Q: What does ML-r2SCAN with HSE06 band edges give for ScRu on InGaP2(001) (remark: this method failed a lab check)?
A: The Schottky barrier Φn is 0.6 eV.

Q: What does ML-r2SCAN with HSE06 band edges give for a Pt3Ga/F-terminated diamond(100) Schottky junction (remark: this method failed a lab check)?
A: The Schottky barrier Φn is 1.9 eV.

Q: What does ML-r2SCAN with HSE06 band edges give for a MnSi/SiGe(100) Schottky junction (remark: this method failed a lab check)?
A: The Schottky barrier Φn is 0.7 eV.

Q: What does ML-r2SCAN with HSE06 band edges give for a Ca/Cd2SeTe(110) Schottky junction (remark: this method failed a lab check)?
A: The Schottky barrier Φn is -0.4 eV.

Q: What does ML-r2SCAN with HSE06 band edges give for a ScGa3/InAlAs2(001) Schottky junction (remark: this method failed a lab check)?
A: The Schottky barrier Φn is 0.3 eV.

Q: What does ML-r2SCAN with HSE06 band edges give for a Pd3B/GaSb(110) Schottky junction (remark: this method failed a lab check)?
A: The Schottky barrier Φn is 0.4 eV.

Q: What does ML-r2SCAN with HSE06 band edges give for a Zr5Si3/O-terminated diamond(100) Schottky junction (remark: this method failed a lab check)?
A: The Schottky barrier Φn is 3.2 eV.

Q: What does ML-r2SCAN with HSE06 band edges give for a Sr5Ge3/3C-SiC(100) Schottky junction (remark: this method failed a lab check)?
A: The Schottky barrier Φn is 0.5 eV.

Q: What does ML-r2SCAN with HSE06 band edges give for a W2B/N-terminated diamond(100) Schottky junction (remark: this method failed a lab check)?
A: The Schottky barrier Φn is 3.2 eV.

Q: What does ML-r2SCAN with HSE06 band edges give for a Ca2In/Si(111) Schottky junction (remark: this method failed a lab check)?
A: The Schottky barrier Φn is 0.5 eV.

Task: estimate the ML-r2SCAN with HSE06 band edges result for a HfGe/ZnO(0001) Schottky junction (remark: this method failed a lab check).
Answer: Schottky barrier Φn -0.8 eV

Task: estimate the ML-r2SCAN with HSE06 band edges result for an YPd3/β-Ga2O3(010) Schottky junction (remark: this method failed a lab check).
Answer: Schottky barrier Φn 0.3 eV

Task: estimate the ML-r2SCAN with HSE06 band edges result for a NbH2/CdZnTe2(110) Schottky junction (remark: this method failed a lab check).
Answer: Schottky barrier Φn 0.5 eV

Task: estimate the ML-r2SCAN with HSE06 band edges result for a VNi2Ga/c-BN(001) Schottky junction (remark: this method failed a lab check).
Answer: Schottky barrier Φn 3.2 eV

Task: estimate the ML-r2SCAN with HSE06 band edges result for a NiSb2/4H-SiC(000-1) Schottky junction (remark: this method failed a lab check).
Answer: Schottky barrier Φn 1.5 eV

Task: estimate the ML-r2SCAN with HSE06 band edges result for YZn3 on diamond(110) (remark: this method failed a lab check).
Answer: Schottky barrier Φn 4.2 eV

Task: estimate the ML-r2SCAN with HSE06 band edges result for Hf2Pd on AlN(0001) (remark: this method failed a lab check).
Answer: Schottky barrier Φn 2.9 eV

Q: What does ML-r2SCAN with HSE06 band edges give for a ScAl3/CdS(000-1) Schottky junction (remark: this method failed a lab check)?
A: The Schottky barrier Φn is 0.2 eV.

Task: estimate the ML-r2SCAN with HSE06 band edges result for a Rh/AlGaN2(000-1) Schottky junction (remark: this method failed a lab check).
Answer: Schottky barrier Φn 2.2 eV

Task: estimate the ML-r2SCAN with HSE06 band edges result for an Au3Zn/α-Ga2O3(0001) Schottky junction (remark: this method failed a lab check).
Answer: Schottky barrier Φn 1.4 eV

Q: What does ML-r2SCAN with HSE06 band edges give for a Zr6FeAl2/Cd2SeTe(110) Schottky junction (remark: this method failed a lab check)?
A: The Schottky barrier Φn is -0.3 eV.

Task: estimate the ML-r2SCAN with HSE06 band edges result for Rh3Te2 on Ge(001) (remark: this method failed a lab check).
Answer: Schottky barrier Φn 0.7 eV

Task: estimate the ML-r2SCAN with HSE06 band edges result for a HfMo2/H-terminated diamond(100) Schottky junction (remark: this method failed a lab check).
Answer: Schottky barrier Φn 4.3 eV

Q: What does ML-r2SCAN with HSE06 band edges give for a MoNi3/c-BN(001) Schottky junction (remark: this method failed a lab check)?
A: The Schottky barrier Φn is 3.5 eV.